tetragonal HfZr₂Pd₃Pt₆ (P4/mmm, no. 123) / ML-r²SCAN / shear modulus 102 GPa
LaCu₂/Si(110) interface, with segregated B / ML-r²SCAN / γ_int -0.12 J m⁻²
triclinic Al₄In₂Se₃S₆ (P1̄, no. 2) / ML-r²SCAN / isotope-pure κ_ph at T = 300 K, averaged over directions (BTE, r2SCAN) 2.48 W/m·K
MgBe7Si8P16 (P-4), (100) surface, from the bulk band edges / ML-r²SCAN / VBM depth below vacuum 5.68 eV